Machine-learning estimates, not calculations

surrogate r2SCAN predicts that Cu hopping via vacancies in SiC (F-43m) (3C, on Si's site, paired with a vacancy of Si, charge 0) has a kinetic barrier to long-range diffusion of 3.62 eV.